Estimated by a model fitted to DFT

Task: estimate the estimated r2SCAN+rVV10 result for a film of Sn(110) on HfSiO₄(110) (remark: this method failed a lab check: work of separation).
Answer: work of separation 0.43 J/m²